Machine-learning estimates, not calculations

{"compound": "HfZrO4", "space_group": "Pc", "system": "Re on Hf's site next to a vacancy of O, an ordered alloy", "method": "surrogate HSE06 hybrid DFT", "pair binding energy for neutral pair from neutral constituents (energy cost of separating the pair) [eV]": 0.82}
{"compound": "zinc-blende indium monophosphide", "space_group": "F-43m", "system": "substitutional Be impurity at the In site paired with a substitutional Y impurity at the In site", "method": "ML-estimated HSE06 hybrid DFT", "pair binding energy for neutral pair from neutral constituents (energy cost of separating the pair) [eV]": 0.1}
{"compound": "hexagonal germanium(IV) oxide", "system": "Cu in an interstitial position paired with Cu in an interstitial position", "method": "ML-estimated HSE06 hybrid DFT", "pair binding energy for (Cu_i–Cu_i) (q = 0) from Cu_i (q = -1) + Cu_i (q = +1) (energy cost of separating the pair) [eV]": 1.98}
{"compound": "beta-gallium sesquioxide", "space_group": "C2/m", "system": "substitutional Si impurity at the Ga site paired with Cr in an interstitial position", "method": "ML-HSE06 hybrid DFT", "pair binding energy for (Si_Ga–Cr_i) (q = +2) from Si_Ga (q = +1) + Cr_i (q = +1) (energy cost of separating the pair) [eV]": -0.44}
{"compound": "sinoite (disilicon dinitride oxide)", "system": "O vacancy paired with Na in an interstitial position", "method": "ML-estimated HSE06 hybrid DFT", "pair binding energy for (V_O–Na_i) (q = +3) from V_O (q = +2) + Na_i (q = +1) (energy cost of separating the pair) [eV]": -1.24}
{"compound": "hexagonal lanthanum sesquioxide", "space_group": "P-3m1", "system": "substitutional Ga impurity at the La site paired with a substitutional Ge impurity at the La site", "method": "ML-HSE06 hybrid DFT", "pair binding energy for (Ga_La–Ge_La) (q = -3) from Ga_La (q = -2) + Ge_La (q = -1) (energy cost of separating the pair) [eV]": 0.32}
{"compound": "low quartz (silicon(IV) oxide)", "system": "substitutional C impurity at the Si site paired with a substitutional Se impurity at the O site", "method": "surrogate HSE06 hybrid DFT", "pair binding energy for (C_Si–Se_O) (q = 0) from C_Si (q = 0) + Se_O (q = 0) (energy cost of separating the pair) [eV]": 1.14}
{"compound": "monoclinic hafnium(IV) oxide", "system": "substitutional Mo impurity at the Hf site paired with a substitutional S impurity at the O site", "method": "estimated HSE06 hybrid DFT", "pair binding energy for (Mo_Hf–S_O) (q = +6) from Mo_Hf (q = +2) + S_O (q = +4) (energy cost of separating the pair) [eV]": -1.5}
{"compound": "rhombohedral LaAlO3", "space_group": "R-3c", "system": "Ca on Al's site next to interstitial Cl", "method": "estimated HSE06 hybrid DFT", "pair binding energy for E_F at the CBM (energy cost of separating the pair) [eV]": 0.41}
{"compound": "zinc telluride (ZnTe)", "space_group": "F-43m", "system": "substitutional Nb impurity at the Zn site paired with Mn in an interstitial position", "method": "ML-predicted HSE06 hybrid DFT", "pair binding energy for (Nb_Zn–Mn_i) (q = 0) from Nb_Zn (q = 0) + Mn_i (q = 0) (energy cost of separating the pair) [eV]": 0.78}
{"compound": "carbon (C)", "space_group": "Fd-3m", "system": "substitutional Ge atom paired with Mn in an interstitial position", "method": "surrogate HSE06 hybrid DFT", "pair binding energy for (Ge_C–Mn_i) (q = 0) from Ge_C (q = 0) + Mn_i (q = 0) (energy cost of separating the pair) [eV]": 0.57}
{"compound": "beta-Si3N4", "space_group": "P63/m", "system": "interstitial K next to interstitial O", "method": "ML-predicted HSE06 hybrid DFT", "pair binding energy for (K_i–O_i) (q = +1) from K_i (q = +1) + O_i (q = 0) (energy cost of separating the pair) [eV]": 0.62}